Calculated results with some random noise added

approximate HSE06 run on baddeleyite-type HfO2, Mg_Hf–V_O complex finished: trap level Et − Ev (0/-) = 4.44 eV